- cubic ScPdSb(100) covered by rhombohedral PdCoO2(01-15): ML-r2SCAN+rVV10 with HSE06 band edges (remark: this method failed a lab check) φ_Bn 0.54 eV
- cubic CaS(100) covered by fcc Cu(111): ML-r2SCAN+rVV10 with HSE06 band edges (remark: this method failed a lab check) φ_Bn 0.86 eV
- Fm-3m Pb(111) on Fm-3m CeO2(111): ML-r2SCAN+rVV10 with HSE06 band edges (remark: this method failed a lab check) φ_Bn 0.78 eV
- orthorhombic Ca3VN3(100) covered by orthorhombic Nb2B3(010): ML-r2SCAN+rVV10 with HSE06 band edges (remark: this method failed a lab check) φ_Bn 0.74 eV
- hexagonal CuI(10-10) covered by cubic TiC(100): ML-r2SCAN+rVV10 with HSE06 band edges (remark: this method failed a lab check) φ_Bn 2.05 eV
- cubic BN(111)B covered by body-centered tetragonal In(101), fit 3: ML-r2SCAN+rVV10 with HSE06 band edges (remark: this method failed a lab check) φ_Bn 3.89 eV
- cubic InAs(110) covered by hcp Tl(0001): ML-r2SCAN+rVV10 with HSE06 band edges (remark: this method failed a lab check) φ_Bn -0.25 eV
- tetragonal ZnGeP2(110) covered by fcc Au(100), fit 2: ML-r2SCAN+rVV10 with HSE06 band edges (remark: this method failed a lab check) φ_Bn 1.18 eV